| Compound | Space group | Case | Functional | Remark | Result |
|---|---|---|---|---|---|
| amorphous SiO2/HfO2 with an oxide layer of 75% Al and 25% Yb | - | - | ML-r2SCAN | a learned potential made the glass; this method failed a lab check; the HfO2 is largely crystalline | threshold voltage shift ΔVth 0.044 V |
| a-As-Te-Se-Ge (21 at.% Te, 18 at.% Se and 16 at.% Ge, balance As) | - | - | ML-r²SCAN+rVV10 | a learned potential made the glass | volumetric mass density 4.89 g/cm³ |
| monoclinic K2Y2UTe6 | C2/m | - | ML-r²SCAN+rVV10 | without LO-TO splitting | ω_max(Γ) 174 cm⁻¹ |
| orthorhombic VFeP | Pnma | neutral Vac_V, V-rich regime | ML-r2SCAN | - | E_f 2.11 eV |
| β-Ga0.5Al1.5O3/β-AlGaO3, pseudomorphic on β-Al1.25Ga0.75O3(−201) | - | - | an ML model of a dielectric-dependent hybrid+SOC | this method failed a lab check | conduction-band edge of the second layer above that of the first layer -0.40 eV |
| orthorhombic Ce3Si4 | Fmm2 | - | ML-r2SCAN | - | predicted energy band gap 0.00 eV |
| a-SiMgON (22.3 at.% Si, 18.3 at.% Mg, 52.3 at.% O and 7.1 at.% N) | - | - | ML-r2SCAN | a learned potential made the glass | formation energy E_f -2.68 eV atom⁻¹ |
| Ti6CrAl5 | C2/m | - | ML-r2SCAN | - | ωp 1.99 eV |
| trigonal ScHfTiRu3(10-10) surface | P3m1 | - | ML-r2SCAN | - | vacuum work function 3.62 eV |
| body-centered cubic Rb(310) surface | - | - | ML-r2SCAN | - | surface energy σ 0.09 J m⁻² |
| amorphous Y0.9Sn0.1O1.45 on GaN | - | - | ML-r²SCAN with hybrid band edges | a learned potential made the glass; this method failed a lab check | conduction band offset (insulator minus the semiconductor) 0.84 eV |
| orthorhombic Sr2Ge(001)/chalcopyrite AgInTe2(110) heterojunction | - | - | ML-r²SCAN+rVV10 with HSE06 band edges | - | valence-band edge of the film above that of the substrate 0.58 eV |
| orthorhombic MgIn2SnO6 | Pcca | V_Mg | ML-r²SCAN with HSE06 band edges | further charges may be stable | trap level Et − Ev (-/0) 1.42 eV |
| SnS monolayer in contact with Mo(111) | - | - | ML-r²SCAN+rVV10 | - | unrelaxed interfacial cleavage energy 3.86 J m⁻² |
| monoclinic RuPSe | P2_1/c | V_Se | ML-DD-RSH-CAM | further charges may be stable | trap level Et − Ev (0/+) 0.30 eV |
| tetragonal CaF2 | I4_1/amd | - | ML-r2SCAN | - | clamped-ion dielectric permittivity ε(∞) 2.03 |